Surrogate-model predictions

With ML-estimated r²SCAN+rVV10, we obtain for graphite-structured C(0001) with a W(110) overlayer (remark: this method failed its lab check) an ideal work of separation of 0.7 J/m^2.

Calculations on P-6m2 TaN(10-11) on I4/mmm In(001) with ML-estimated r²SCAN+rVV10 yield an ideal work of separation of 2.8 J/m^2.

Calculations on Ti3AlC2(0001) [P63/mmc] on a ZrSi2(010) [Cmcm] substrate with ML-estimated r²SCAN+rVV10 yield an ideal work of separation of 5.3 J/m^2.

Calculations on NbN(10-10) [P-6m2] on a PtSe2(0001) [P-3m1] substrate with ML-estimated r²SCAN+rVV10 yield an ideal work of separation of 0.4 J/m^2.

Calculations on SiSe2(100) [Ibam] on a CdP2(100) [Pna21] substrate with ML-estimated r²SCAN+rVV10 yield an ideal work of separation of 0.2 J/m^2.

Calculations on Mo3Ge(100) [Pm-3n] on a TaMoN(001) [P4/nmm] substrate with ML-estimated r²SCAN+rVV10 yield an ideal work of separation of 2.4 J/m^2.

Calculations on Mg2Sn(110) [Fm-3m] on an AgInS2(110) [I-42d] substrate with ML-estimated r²SCAN+rVV10 yield an ideal work of separation of 1 J/m^2.

Calculations on TiAlN2(001) [P4/mmm] [rock salt (100)] on a Li(100) [Im-3m] substrate with ML-estimated r²SCAN+rVV10 yield an ideal work of separation of 1.4 J/m^2.

Calculations on MoP(0001) [P-6m2] on a K(100) [Im-3m] substrate with ML-estimated r²SCAN+rVV10 yield an ideal work of separation of 1.6 J/m^2.

With ML-estimated r²SCAN+rVV10, we obtain for P63/mcm Zr5Ge3(10-10) on P63/mmc Mo2GaC(0001) an ideal work of separation of 4.6 J/m^2.

Calculations on P-3m1 Ag2F(01-11) on P42/mnm NiF2(110) with ML-estimated r²SCAN+rVV10 (remark: this method failed a lab check: work of separation) yield an ideal work of separation of 1.4 J/m^2.

Calculations on ThCl4(101) [I41/amd] on a BaZrO3(110) [Pm-3m] substrate with ML-estimated r²SCAN+rVV10 yield an ideal work of separation of 1.4 J/m^2.

Calculations on Si-terminated Mo3Si(110) with a Sn(100) overlayer with ML-estimated r²SCAN+rVV10 (remark: this method has passed no lab check, and failed one on pairs that react) yield an ideal work of separation of 1.5 J/m^2.

Calculations on Ti8Se3(001) [C2/m] on a Ta2Ni(110) [I4/mcm] substrate with ML-estimated r²SCAN+rVV10 yield an ideal work of separation of 3.9 J/m^2.

Calculations on NbPd3(001) [I4/mmm] on a Sr2Nb2O7(010) [Cmc21] substrate with ML-estimated r²SCAN+rVV10 (remark: this method failed a lab check: work of separation) yield an ideal work of separation of 1.8 J/m^2.

With ML-estimated r²SCAN+rVV10, we obtain for LaPd3(100) [Pm-3m] on a SrRuO3(010) [Pnma] substrate an ideal work of separation of 3.5 J/m^2.

Calculations on Pmmn Cu3Al(001) on Pm-3m TmAu(110) with ML-estimated r²SCAN+rVV10 yield an ideal work of separation of 2.7 J/m^2.

Calculations on TiAl3(001) [I4/mmm] on a WO3(001) [P4/nmm] substrate with ML-estimated r²SCAN+rVV10 (remark: this method failed a lab check: work of separation) yield an ideal work of separation of 2.4 J/m^2.

With ML-estimated r²SCAN+rVV10, we obtain for Sr2NI(11-20) [R-3m] on an YCuS2(001) [Pnma] substrate an ideal work of separation of 0.7 J/m^2.

With ML-estimated r²SCAN+rVV10, we obtain for Ho(0001) [P63/mmc] on a TaNi3(010) [Pmmn] substrate an ideal work of separation of 4.3 J/m^2.

With ML-estimated r²SCAN+rVV10, we obtain for Pt2Si(100) [I4/mmm] on a Cu2CdSiS4(110) [Pmn21] substrate (remark: this method failed a lab check: work of separation) an ideal work of separation of 0.9 J/m^2.

With ML-estimated r²SCAN+rVV10, we obtain for NbPd3(112) [I4/mmm] on a HfO2(110) [Fm-3m] substrate (remark: this method failed a lab check: work of separation) an ideal work of separation of 2.2 J/m^2.

Calculations on Ti2O(01-11) [P-3m1] on an AlN(10-10) [P63mc] substrate with ML-estimated r²SCAN+rVV10 (remark: this method failed a lab check: work of separation) yield an ideal work of separation of 2.5 J/m^2.

With ML-estimated r²SCAN+rVV10, we obtain for SnO2(110) with a NiAl(110) overlayer (remark: this method failed a lab check: a work of adhesion's change between two substrates) an ideal work of separation of 1.8 J/m^2.

With ML-estimated r²SCAN+rVV10, we obtain for Au(100) [Fm-3m] on a Cd(0001) [P63/mmc] substrate an ideal work of separation of 2 J/m^2.

Calculations on Zr5Si3(0001) [P63/mcm] on a Ti(0001) [P63/mmc] substrate with ML-estimated r²SCAN+rVV10 yield an ideal work of separation of 4.1 J/m^2.

With ML-estimated r²SCAN+rVV10, we obtain for Fm-3m RbI(100) on P-3m1 CaCd2P2(0001) an ideal work of separation of 0.3 J/m^2.

Calculations on SrF2(110) [Fm-3m] on a Mg2Sn(111) [Fm-3m] substrate with ML-estimated r²SCAN+rVV10 yield an ideal work of separation of 0.9 J/m^2.

With ML-estimated r²SCAN+rVV10, we obtain for LaB6(111) with a CoAl(110) overlayer (remark: this method has passed no lab check, and failed one on pairs that react) an ideal work of separation of 2.2 J/m^2.

With ML-estimated r²SCAN+rVV10, we obtain for CsAuCl3(112) [I4/mmm] on a BaTe(100) [Fm-3m] substrate an ideal work of separation of 0.2 J/m^2.

Calculations on Ni(001) on NiSi(210) (MnP structure) with ML-estimated r²SCAN+rVV10 (remark: this method has passed no lab check, and failed one on pairs that react) yield an ideal work of separation of 4.2 J/m^2.

Calculations on Fddd TiGe2(111) on P63/mmc Hf(10-11) with ML-estimated r²SCAN+rVV10 yield an ideal work of separation of 3.5 J/m^2.